Neural-network predictions for real and hypothetical materials (not simulated directly).

ML-r²SCAN run on MgAl2SiN4 [P42/nnm, tetragonal] finished: ρ_calc = 3.2 g/cc
ML-r²SCAN run on Zr5Sn2C3H2 [P3m1, trigonal] finished: ρ_calc = 6.9 g/cc
ML-r2SCANh run on KBaInMoO6 [P21, monoclinic] finished: ρ_calc = 5.9 g/cc
ML-r²SCAN run on Co14PtLa [Amm2, orthorhombic] finished: ρ_calc = 10 g/cc
ML-r2SCAN+rVV10 run on LaSnTe2 [I4/mcm] finished: ρ_calc = 6.5 g/cc
ML-r2SCAN+rVV10 run on H9AuC10N2O8 [Cm, monoclinic] finished: ρ_calc = 2.8 g/cc
ML-r2SCAN+U run on LaMn3Rh4O12 [Im-3, cubic] finished: ρ_calc = 7.1 g/cc
ML-r²SCAN run on V4Y2In3N3 [C2/c, monoclinic] finished: ρ_calc = 6.8 g/cc
ML-r²SCAN run on Cd6Sn2NF [Fm-3m, cubic] finished: ρ_calc = 7.5 g/cc
ML-r²SCAN run on Cs6U5O15(AsO4)2 [P21/c, monoclinic] finished: ρ_calc = 6.0 g/cc
ML-r2SCAN+rVV10 run on NbSi5AgPd5Pt4 [Pnma, orthorhombic] finished: ρ_calc = 12 g/cc
ML-r²SCAN run on Hf3TiIr12 [P4/mmm] finished: ρ_calc = 19 g/cc
ML-r2SCAN+U run on Sc3NiO4(O2) [C2/c, monoclinic] finished: ρ_calc = 4.3 g/cc
ML-r²SCAN run on Zr4RhRu [Cmmm, orthorhombic] finished: ρ_calc = 8.2 g/cc
ML-r2SCAN+rVV10 run on C18H15CrSrO3 [P-1] finished: ρ_calc = 1.7 g/cc
ML-r²SCAN run on La2AsBi2 [Immm, orthorhombic] finished: ρ_calc = 7.7 g/cc